Rough figures, taken from calculations and perturbed at random

Calculations on the V_Se-V_Se complex in zinc-blende ZnSe with approximate HSE06 yield a +2/0 thermodynamic level below the CBM of 0.38 eV.